Machine-learning estimates, not calculations

When an interstitial vanadium atom neighboring a copper substitutional on silicon in α-quartz silica in P3₂21 is calculated with estimated hybrid DFT (HSE06), the E_bind for Cu_Si⁻ + vanadiumᵢ²⁺ → (Cu_Si–vanadiumᵢ)⁺ (positive = bound) is 4.19 eV.
We ran estimated hybrid DFT (HSE06) on a zirconium substitutional on hafnium neighboring a calcium substitutional on hafnium in ferroelectric orthorhombic hafnium oxide and found that its E_bind for neutral pair from neutral constituents (positive = bound) is 0.07 eV.
We ran ML-predicted hybrid DFT (HSE06) on a titanium substitutional on aluminum neighboring a tin substitutional on aluminum in alpha-alumina in R3̄c and found that its E_bind for EF at midgap (positive = bound) is 0.08 eV.
When an interstitial hydrogen atom neighboring a beryllium substitutional on gallium in gallium nitride (GaN) is calculated with ML-hybrid DFT (HSE06), the E_bind for neutral pair from neutral constituents (positive = bound) is 4.43 eV.
We ran estimated hybrid DFT (HSE06) on interstitial Cl next to interstitial H in 4H-SiC in P63mc and found that its E_bind for Clᵢ⁻ + Hᵢ⁻ → (Clᵢ–Hᵢ)²⁻ (positive = bound) is 0.09 eV.